Learned estimates of DFT results for real and hypothetical materials (not calculations):

Task: estimate the ML-DFT-r2SCAN result for tetragonal La₄TaAgPt₆Rh (space group P4/mmm).
Answer: imaginary dielectric function ε2 (interband only) at 3 eV 14.3

Q: What does ML-DFT-r2SCAN give for Y11Mg10ZrCo4Pt6 (space group P4/mmm)?
A: The imaginary dielectric function ε2 (interband only) at 3 eV is 10.0.

Q: What does ML-DFT-r2SCAN give for monoclinic magnesium iridium zinc boride MgIr₂Zn₃B₂ (space group P2/c)?
A: The imaginary dielectric function ε2 (interband only) at 3 eV is 15.7.

Task: estimate the ML-r²SCAN+rVV10 result for tetragonal ytterbium zinc antimonide Yb₂ZnSb₄ (space group P-4m2).
Answer: imaginary dielectric function ε2 (interband only) at 3 eV 11.3

Task: estimate the ML-DFT-r2SCAN result for monoclinic W-Pd-Cu compound W₂Pd₆Cu (space group C2/m).
Answer: imaginary dielectric function ε2 (interband only) at 3 eV 21.8

Task: estimate the ML-DFT-r2SCAN result for Sr3Ca2In6Pd3Pt9 (space group P4/nmm).
Answer: imaginary dielectric function ε2 (interband only) at 3 eV 8.7

Task: estimate the ML-DFT-r2SCAN result for cubic ruthenium chromium oxide Ru₃Cr₂₀O₆ (space group Fm-3m).
Answer: imaginary dielectric function ε2 (interband only) at 3 eV 19.9

Q: What does ML-DFT-r2SCAN give for cubic Pt-Ga compound PtGa₃ (space group Pm-3m)?
A: The imaginary dielectric function ε2 (interband only) at 3 eV is 14.5.

Q: What does ML-DFT-r2SCAN give for orthorhombic La₆V₂Ge₂Rh₉ (space group Amm2)?
A: The imaginary dielectric function ε2 (interband only) at 3 eV is 18.0.

Q: What does ML-DFT-r2SCAN give for rhombohedral CaNdMg₁₂Cu₃Ru₂ (space group R3m)?
A: The imaginary dielectric function ε2 (interband only) at 3 eV is 9.8.

Q: What does ML-DFT-r2SCAN give for orthorhombic nickel sulfide Ni₂S₃ (space group Amm2)?
A: The imaginary dielectric function ε2 (interband only) at 3 eV is 7.60.

Q: What does ML-DFT-r2SCAN give for Ba4Zn2In (space group R-3m)?
A: The imaginary dielectric function ε2 (interband only) at 3 eV is 5.05.

Task: estimate the ML-DFT-r2SCAN result for tetragonal Hf-Pd-Zn compound Hf₃Pd₁₂Zn (space group P4/mmm).
Answer: imaginary dielectric function ε2 (interband only) at 3 eV 20.4

Task: estimate the ML-DFT-r2SCAN result for hexagonal La-Mg-In compound LaMg₄In (space group P-62m).
Answer: imaginary dielectric function ε2 (interband only) at 3 eV 10.8

Task: estimate the ML-DFT-r2SCAN result for cubic Ni-Pt-Cu-Al compound NiPtCuAl (space group F-43m).
Answer: imaginary dielectric function ε2 (interband only) at 3 eV 9.6

Q: What does ML-DFT-r2SCAN give for La2CrIn4Rh3 (space group P-3)?
A: The imaginary dielectric function ε2 (interband only) at 3 eV is 11.3.

Task: estimate the ML-DFT-r2SCAN result for HfIrSb4 (space group P21/c).
Answer: imaginary dielectric function ε2 (interband only) at 3 eV 21.3

Task: estimate the ML-DFT-r2SCAN result for tetragonal Sc-Ti-Cu compound ScTiCu (space group P4/nmm).
Answer: imaginary dielectric function ε2 (interband only) at 3 eV 10.6

Q: What does ML-DFT-r2SCAN give for hexagonal Th-Ni-Pt-Zn compound Th₃NiPt₂Zn₃ (space group P-62m)?
A: The imaginary dielectric function ε2 (interband only) at 3 eV is 11.0.

Q: What does ML-DFT-r2SCAN give for Ti5CrIr4 (space group P4/mmm)?
A: The imaginary dielectric function ε2 (interband only) at 3 eV is 23.2.

Task: estimate the ML-DFT-r2SCAN result for tetragonal magnesium lead germanide MgPb₂Ge (space group P4/mmm).
Answer: imaginary dielectric function ε2 (interband only) at 3 eV 11.1

Task: estimate the ML-DFT-r2SCAN result for tetragonal hafnium nickel silicide HfNi₂Si₂ (space group I4/mmm).
Answer: imaginary dielectric function ε2 (interband only) at 3 eV 12.4

Task: estimate the ML-DFT-r2SCAN result for LiZrPaP2 (space group P63mc).
Answer: imaginary dielectric function ε2 (interband only) at 3 eV 11.1

Task: estimate the ML-DFT-r2SCAN result for BaLaGa (space group P4/nmm).
Answer: imaginary dielectric function ε2 (interband only) at 3 eV 9.5